Approximate values: calculated results with some random noise added.

The entry for Ti migration by the vacancy mechanism in Rh (Fm-3m, fcc, on Rh's site, paired with a vacancy of Rh) records the approximate r²SCAN impurity-vacancy binding energy (positive for attraction) as about -0.07 eV.
For the impurity-vacancy binding energy (positive for attraction) for Mo migration by the vacancy mechanism in Rh (Fm-3m, fcc, on Rh's site, paired with a vacancy of Rh), the approximate r²SCAN value is -0.11 eV.
Approximate r²SCAN impurity-vacancy binding energy (positive for attraction) for Pt migration by the vacancy mechanism in Al (Fm-3m, fcc, on Al's site, paired with a vacancy of Al): 0.1 eV.
Property: impurity-vacancy binding energy (positive for attraction); system: Nb migration by the vacancy mechanism in Au (Fm-3m, fcc, on Au's site, paired with a vacancy of Au); approximate r²SCAN value: 0.05 eV.
In approximate r²SCAN, the impurity-vacancy binding energy (positive for attraction) associated with vacancy-assisted diffusion of substitutional In on Pt sites in Pt is 0.07 eV.
For vacancy-assisted diffusion of substitutional Ag on Mo sites in Mo, the impurity-vacancy binding energy (positive for attraction) at the approximate r²SCAN level of theory is about 0.53 eV.
The impurity-vacancy binding energy (positive for attraction) obtained with approximate r²SCAN for vacancy-assisted diffusion of substitutional Au on Rh sites in Rh is about 0.19 eV.
Method: approximate r²SCAN; property: impurity-vacancy binding energy (positive for attraction); structure: vacancy-assisted diffusion of substitutional Nb on Ta sites in bcc Ta (Im3̄m); value: -0.01 eV.
